Output of a DFT surrogate (not calculations):

With ML-HSE06 with spin–orbit coupling, we obtain for ZnSe0.5Te0.5/In0.625Al0.375As0.4375P0.5625 on InP(001) (remark: this method failed a lab check) an electron barrier from the first layer into the second of -0.3 eV.